Estimated by a model fitted to DFT

Calculations on the AuSn(10-10)/InGaO3(0001) interface with surrogate r2SCAN+rVV10 (remark: this method failed a lab check: work of separation) yield a work of separation per unit area of 1.27 J/m².
With surrogate r2SCAN+rVV10, we obtain for the NiGe(101)/Sr4As2O(110) interface (remark: this method failed a lab check: work of separation) a work of separation per unit area of 1.18 J/m².
Calculations on the Ta(110)/Ba4Sb2O(001) interface with surrogate r2SCAN+rVV10 (remark: this method failed a lab check: work of separation) yield a work of separation per unit area of 1.35 J/m².
With surrogate r2SCAN+rVV10, we obtain for the ThGe(100)/Hf2Si(001) interface a work of separation per unit area of 3.22 J/m².
Calculations on the Pb(001)/CaF2(110) interface with surrogate r2SCAN+rVV10 (remark: this method failed a lab check: a work of adhesion's change between two substrates) yield an interface separation energy of 0.3 J/m².
With surrogate r2SCAN+rVV10, we obtain for the Zr3Te(101)/Sn(100) interface a work of separation per unit area of 2.02 J/m².
With surrogate r2SCAN+rVV10, we obtain for the Cr(100)/AgIn5Se8(001) interface (remark: this method failed a lab check: work of separation) a work of separation per unit area of 1.93 J/m².
With surrogate r2SCAN+rVV10, we obtain for the MnPt(110)/BaS3(100) interface (remark: this method failed a lab check: work of separation) a work of separation per unit area of 2.05 J/m².
With surrogate r2SCAN+rVV10, we obtain for the InBr(010)/tetragonal BaTiO3(100) interface a work of separation per unit area of 0.63 J/m².
Calculations on P-3m1 SiTe2(0001) on P-3m1 Ag2F(01-11) with surrogate r2SCAN+rVV10 yield a work of separation per unit area of 0.78 J/m².
Calculations on Fm-3m La(111) on Fd-3m HfMo2(111) with surrogate r2SCAN+rVV10 yield a work of separation per unit area of 3.45 J/m².
With surrogate r2SCAN+rVV10, we obtain for the Ce(111)/WO3(001) interface (remark: this method failed a lab check: a work of adhesion's change between two substrates) an interface separation energy of 3.08 J/m².